Q: What does ML-HSE06+SOC give for the AlGaSb (Al fraction 0.9375)/Al0.6875Ga0.3125As0.25Sb0.75 heterojunction grown on GaSb(001)?
A: The predicted band gap E_g of Al0.6875Ga0.3125As0.25Sb0.75 is 1.27 eV.

Task: estimate the ML-HSE06+SOC result for the InAs/AlGaSb (Al fraction 0.375) heterojunction grown on GaSb(110).
Answer: predicted band gap E_g of Al0.375Ga0.625Sb 1.05 eV

Q: What does ML-HSE06+SOC give for In0.125Al0.8125Ga0.0625As0.1875P0.8125/ZnSe on AlAs0.625P0.375(110)?
A: The predicted band gap E_g of ZnSe is 2.35 eV.

Q: What does ML-HSE06+SOC give for the InGaAs (In fraction 0.4375)/In0.8125Ga0.1875As0.5P0.5 heterojunction grown on In0.375Al0.625As(001)?
A: The predicted band gap E_g of In0.8125Ga0.1875As0.5P0.5 is 0.95 eV.

Task: estimate the ML-HSE06+SOC result for the AlGaAs (Al fraction 0.1875)/HgMgS (Hg fraction 0.25) heterojunction grown on GaAs(001).
Answer: predicted band gap E_g of Hg0.25Mg0.75S 2.86 eV

Task: estimate the ML-HSE06+SOC result for the In0.4375Ga0.5625As0.5625P0.4375/In0.1875Ga0.8125As0.5P0.5 heterojunction grown on GaAs(110).
Answer: predicted band gap E_g of In0.1875Ga0.8125As0.5P0.5 1.58 eV

Task: estimate the ML-HSE06+SOC result for Ga0.1875Ge0.8125/In0.125Al0.375Ga0.5As on GaAs(001).
Answer: predicted band gap E_g of In0.125Al0.375Ga0.5As 1.66 eV

Task: estimate the ML-HSE06+SOC result for the Si0.875Ge0.0625Sn0.0625/Ge heterojunction grown on Si(001).
Answer: predicted band gap E_g of Ge 0.462 eV

Task: estimate the ML-HSE06+SOC result for the HgMgS (Hg fraction 0.3125)/Ge heterojunction grown on Ge(001).
Answer: predicted band gap E_g of Ge 0.72 eV

Task: estimate the ML-HSE06+SOC result for Mg0.375Cd0.625Te/In0.5Ga0.5As0.5Sb0.5 on GaSb(001).
Answer: predicted band gap E_g of In0.5Ga0.5As0.5Sb0.5 0.313 eV

Q: What does ML-HSE06+SOC give for the SiGe (Ge fraction 0.96875)/Al0.1875Ga0.8125As0.25P0.75 heterojunction grown on GaAs(001)?
A: The predicted band gap E_g of Al0.1875Ga0.8125As0.25P0.75 is 1.70 eV.

Q: What does ML-HSE06+SOC give for the In0.25Al0.1875Ga0.5625As/AlP heterojunction grown on InP(001)?
A: The predicted band gap E_g of AlP is 1.45 eV.